Estimated by a model fitted to DFT

ML-DFT (r2SCAN) predicts that silicon-vacancy-assisted migration of silicon-site ruthenium in 4H-carborundum (space group P6₃mc) (q = +4) has a migration barrier of 5.19 eV.
surrogate DFT (r2SCAN) gives vanadium migration by the vacancy mechanism in TaN (space group P-6m2) (WC-type, on N's site, paired with a vacancy of N) a migration barrier of 4.77 eV.
ML-estimated DFT (r2SCAN) predicts that oxygen-vacancy-assisted migration of oxygen-site carbon in bixbyite scandium sesquioxide (space group Ia3̄) (q = -2) has a migration barrier of 2.91 eV.
ML-DFT (r2SCAN) predicts that Re migration by the interstitial mechanism in AlN (space group P63mc) (wurtzite, charge +1) has a migration barrier of 2.3 eV.
ML-estimated hybrid DFT (HSE06) predicts that chromium hopping between interstitial positions in zinc-blende ZnTe (space group F4̄3m) (q = 0) has a migration barrier of 0.58 eV.
ML-estimated DFT (r2SCAN) predicts that Na migration by the interstitial mechanism in LiTaO3 (space group R3c) (rhombohedral, charge +1) has a migration barrier of 1.56 eV.
ML-predicted DFT (r2SCAN) gives Co migration by the interstitial mechanism in ZnSe (space group F-43m) (zinc-blende, charge +2) a migration barrier of 0.5 eV.
ML-hybrid DFT (HSE06) gives potassium hopping between interstitial positions in hexagonal boron nitride (space group P6₃/mmc) (q = +1) a migration barrier of 0.29 eV.
surrogate DFT (r2SCAN) predicts that antimony hopping between interstitial positions in rhombohedral yttrium oxide fluoride (space group R3̄m) (q = +5) has a migration barrier of 3.03 eV.
ML-DFT (r2SCAN) gives tantalum hopping between interstitial positions in bixbyite diindium trioxide (space group Ia3̄) (q = +3) a migration barrier of 1.89 eV.
ML-DFT (r2SCAN) predicts that chromium hopping between interstitial positions in fluorite-type calcium difluoride (space group Fm3̄m) (q = +3) has a migration barrier of 2.17 eV.
estimated hybrid DFT (HSE06) gives hafnium hopping between interstitial positions in tetragonal tin(II) oxide (space group P4/nmm) (q = +4) a migration barrier of 1.29 eV.
surrogate DFT (r2SCAN) gives silicon-vacancy-assisted migration of silicon-site aluminum in fluorite-type nickel disilicide (space group Fm3̄m) a migration barrier of 1.74 eV.
ML-estimated DFT (r2SCAN) predicts that carbon hopping between interstitial positions in corundum aluminum(III) oxide (space group R3̄c) (q = 0) has a migration barrier of 2.7 eV.
surrogate hybrid DFT (HSE06) predicts that chromium hopping between interstitial positions in diamond-cubic elemental silicon (space group Fd3̄m) (q = 0) has a migration barrier of 1 eV.
surrogate DFT (r2SCAN) predicts that platinum-vacancy-assisted migration of platinum-site gold in fcc platinum (space group Fm3̄m) has a migration barrier of 1.44 eV.
surrogate DFT (r2SCAN) predicts that chlorine hopping between interstitial positions in bulk 2H-moly disulfide (space group P6₃/mmc) (q = +1) has a migration barrier of 0.69 eV.
ML-predicted DFT (r2SCAN) predicts that vanadium hopping between interstitial positions in diamond-cubic germanium (space group Fd3̄m) (q = 0) has a migration barrier of 0.93 eV.
estimated DFT (r2SCAN) predicts that ruthenium hopping between interstitial positions in tetragonal zirconium(IV) oxide (space group P4₂/nmc) (q = 0) has a migration barrier of 1.5 eV.
ML-DFT (r2SCAN) predicts that nitrogen hopping between interstitial positions in orthorhombic yttrium(III) fluoride (space group Pnma) (q = -1) has a migration barrier of 0.77 eV.
ML-estimated DFT (r2SCAN) predicts that Pd migration by the interstitial mechanism in ZrSiO4 (space group I41/amd) (zircon-type, charge +1) has a migration barrier of 0.37 eV.
ML-estimated hybrid DFT (HSE06) gives oxygen-vacancy-assisted migration of oxygen-site fluorine in rutile titanium(IV) oxide (space group P4₂/mnm) (q = +1) a migration barrier of 1.99 eV.
ML-estimated hybrid DFT (HSE06) gives tungsten hopping between interstitial positions in rutile tin(IV) oxide (space group P4₂/mnm) (q = +2) a migration barrier of 1.48 eV.
surrogate DFT (r2SCAN) predicts that Pd migration by the interstitial mechanism in SiO2 (space group P3221) (α-quartz, charge +2) has a migration barrier of 0.58 eV.